Estimates, from a fitted model

For each compound: ML-estimated band gap [eV]; ML-estimated heat conductivity [W/(m K)]; ML-estimated Debye temperature Θ_D [K]
NiO5SrY2: 2.5, 2.8, 420
Cl0.5Ag0.5NO2: 3.4, 0.9, 178
Rb3Bi5Ag2S10: 1.1, 0.51, 196
Sc2HgO4: 3.6, 4.2, 366
Sc5MoCl6: 0.62, 2.2, 307
BaCu2SnS3.9Te0.1 (P3221): 2.0, 1.0, 267
KYSiTe4: 1.6, 0.8, 153
Ba5Dy2ZrAl2O13: 5.1, 1.5, 381
InSnBO4 (Pnma): 3.2, 2.3, 351
Ba3Sm2(PS4)4: 3.3, 0.9, 243
Ge0.131Sn0.797Cd0.0698Ca0.0022O: 2.0, 1.9, 265
Sn5Hf0.24C3.76O: 1.1, 11, 302
PPb3O4F3 (R3): 4.4, 0.8, 204
La2Ni2Se2O3: 0.9, 2.7, 279
Er2Mo5O13: 0.9, 3.8, 466
K3GaP2: 1.5, 1.7, 233